Crystal & Space group & Functional & Remark & Result \\
\hline
crystalline AgNi on amorphous HfO2 & - & ML-r²SCAN & a learned potential made the glass & work of adhesion Wad for rigid separation 0.99 J/m² \\
Co5Sc3 & No. 55 & ML-r²SCAN & - & intraband plasma frequency 2.32 eV \\
amorphous Ta17.1Si9.8Hf3.7O69.5 & - & ML-r²SCAN+rVV10 & a learned potential made the glass & modulus of elasticity 82 GPa \\
Al2InScO6 & No. 146 & ML-r²SCAN & - & elastic shear modulus 106 GPa \\